Estimates, from a fitted model

For each compound: ML-estimated energy gap [eV]; ML-estimated Young's modulus [GPa]; ML-estimated bulk modulus [gigapascals]
HfS<sub>1.6</sub>Te<sub>0.4</sub> = 1.1 59 37.6
Ba<sub>2</sub>SnSb<sub>4</sub>S<sub>10</sub> = 1.8 39.2 28.2
KMg<sub>4</sub>P<sub>3</sub> = 1.9 58 38.9
ZnK2GeS4 = 3.4 35.3 25.6
Tl<sub>2</sub>S<sub>3</sub> = 1.7 26.1 23.9
MnZnN2 = 1.2 165 146
Fe<sub>4</sub>GeO<sub>8</sub> = 2.3 181 182
Ia-3d Cd<sub>3</sub>Ga<sub>2</sub>Si<sub>3</sub>O<sub>12</sub> = 4.7 187 164
Pr<sub>3</sub>Mn<sub>2</sub>V<sub>3</sub>Rh<sub>4</sub>O<sub>20</sub> = 1.4 115 114
InBi<sub>2</sub>O<sub>4</sub>Cl = 2.4 93 75
Nb2AgPO10 = 2.3 86 67
KEr0.2Tm0.8S2 = 3.9 75 48.6
Tl1.8Cu1.2PS4 = 2.1 40.0 34.4
Tl<sub>2.1</sub>Cs<sub>0.9</sub>TaS<sub>4</sub> = 2.5 20.0 18.7
TbOBr = 5.3 70 47.8
Ba<sub>0.97</sub>Pb<sub>0.03</sub>O = 3.9 92 74
Ce<sub>0.8</sub>Pr<sub>0.2</sub>N = 0.9 177 134
CuSb<sub>0.4</sub>Bi<sub>0.6</sub>S<sub>2</sub> = 1.1 63 50
P2<sub>1</sub>/c GaI(TeO<sub>4</sub>)<sub>2</sub> = 3.4 77 45.4
CaW<sub>0.13</sub>Mo<sub>0.87</sub>O<sub>4</sub> = 4.4 94 81
Zn<sub>2</sub>S<sub>4</sub>Ge = 3.1 70 53
ZnW0.22Mo0.78O4 = 3.5 90 88
KSrAsS<sub>4</sub> = 2.9 29.0 22.7
Mn(SnS<sub>2</sub>)<sub>2</sub> = 1.1 47.6 37.6
BiCu<sub>0.04</sub>Au<sub>0.96</sub>Br<sub>6</sub> = 1.5 15.6 13.2
In<sub>6</sub>S<sub>11</sub>Ru = 1.5 67 61
Mn<sub>2</sub>CdO<sub>3</sub> = 2.8 134 139
Rb<sub>3</sub>AlO<sub>3</sub> = 4.3 43.0 43.6
TlYS<sub>3</sub> = 2.0 52 42.1
CdCu2GeSe2S2 = 1.7 68 70
Na10Mg4Ge4Se17 = 2.5 33.6 29.2
Pr<sub>6</sub>S<sub>4</sub>N<sub>3</sub>Br<sub>0.02</sub>Cl<sub>0.98</sub> = 2.1 91 74